These calculated values have been blurred a little, so none is exact.

For reference, the approximate HSE06 (Ansatz, on a learned potential's structure, coarse mesh) GB segregation energy E_seg per defect for a (11-22) grain boundary in Ru with C in hole 2 and C in hole 3 is about -0.73 eV.
The GB segregation energy E_seg per defect obtained with approximate r²SCAN for a Σ3(112) grain boundary in Mo with O in hole 1, in a 2-fold cell is -1.64 eV.
In approximate r2SCAN (Ansatz, on a learned potential's structure, mesh ang: 24), the GB segregation energy E_seg per defect associated with the W Σ3(111) GB with S substituting for W at the tight site in a 2× supercell is -2.32 eV.
Modelling a Σ5(310) grain boundary in Mo with O in hole 1, in a 2-fold cell with approximate r2SCAN (Ansatz, on a learned potential's structure, mesh ang: 32), one finds that the GB segregation energy E_seg per defect is about -2.30 eV.
The approximate r2SCAN (Ansatz, relaxing) functional places the GB segregation energy E_seg per defect for the Cu Σ5(210) grain boundary co-doped with one C atom in void 2 and one S atom in place of Cu at the roomy site at -0.37 eV.
Density functional theory with approximate HSE06 (Ansatz, on a learned potential's structure, coarse mesh) puts the GB segregation energy E_seg per defect for the C-doped Mo Σ13(510) GB (C_i at site 1 + C_Mo at the tight site) at -1.98 eV.
